These calculated values have been blurred a little, so none is exact.

According to approximate r²SCAN, the top of the highest hop in which the guest moves for migration of the Re(Zr)–V(Zr) pair in rock-salt zirconium nitride (No. 225) (remark: The lowest form has the vacancy as far from the guest as the definition allows, so they may repel, and be kept together only by the definition) equals 3.0 eV.
Estimated segregation energy per defect for the Σ11(113) Cu GB co-doped with Si at the small-volume substitutional site and B at interstitial position 1 (approximate r²SCAN (Ansatz, relaxing)): -0.13 eV.
The approximate r²SCAN functional places the energy relative to the main interface site (in place of N, in the second atomic layer of GaN) for S_N at the Al₀.₂₅Ga₀.₇₅N/GaN(0001) interface (2.85·10¹⁴ at./cm²) at 0.06 eV.
Evaluating the binding energy (positive if they attract) (between neutral defects) for the Zr(Ga)–Oᵢ pair in monoclinic gallium oxide with approximate HSE gives about 1.7 eV.
Using approximate r²SCAN, we find that the upper bound on the migration barrier (in all three dimensions) for migration of the Ga(Y)–V(Y) pair in rhombohedral yttrium oxyfluoride (No. 166, charge state -3) is about 3.47 eV.
Question: For the Zn-for-Ga or Zn-for-In substitution at the heterointerface of In₀.₂₅Ga₀.₇₅As on (001)-oriented GaAs (1.56·10¹⁴ at./cm²), what is the energy relative to the main interface site (in place of Ga, in the third atomic layer of GaAs) in approximate r²SCAN? Answer: about 0.16 eV.
For the P(Si)–Sc(Si) pair in 4H-silicon carbide, approximate HSE gives the binding energy (positive if they attract) (between neutral defects) as 3.47 eV.
What does approximate HSE06 + spin-orbit coupling give for the electron barrier from the first layer into the second of In0.625Al0.375As0.3125P0.6875/In0.3125Ga0.6875As on GaAs(001)? about -0.42 eV.
Approximate r²SCAN predicts the transition level above valence band (+1/0) for the Hf(In)–Zn(Ga) pair in IGZO (InGaZnO₄) (No. 10, ordered alloy phase) to be -0.04 eV.
Approximate r²SCAN puts the lowest energy found relative to the nearest pair (charge 0, 4.77 Å apart) for a vacancy of S next to a vacancy of S in 2H-MoS2 (P63/mmc) at about 0.1 eV.
The approximate r²SCAN data give the migration barrier (within the (0 0 1) plane) for Kᵢ migration in bulk 2H-tungsten diselenide (No. 194, charge state +1) (remark: r2SCAN's barrier changed by -0.31 eV from the smaller supercell to the larger, so it may not be converged in the cell's size) as 1.39 eV.
Result for Asᵢ migration in α-quartz germanium dioxide (No. 152, charge state -1), approximate HSE level, migration barrier (at least along [0 0 1]): about 1.88 eV.
